Predictions of a model fitted to DFT (not calculations)

ML-r2SCAN+rVV10 run on TiRu2O7 in #119 finished: magnetisation = 0.00 T